Estimates for ideal, clean interfaces

Ta(110) [Im-3m]/Sb<sub>2</sub>Te(0001) [P-3m1] by ML-estimated r²SCAN+rVV10 => separation work 2.64 J m⁻²
ZnO(11−20)/CoAl(110) interface by ML-estimated r²SCAN+rVV10 (remark: this method failed a lab check: a work of adhesion's change between two substrates) => ideal work of separation (W<sub>sep</sub>) 1.64 J m⁻²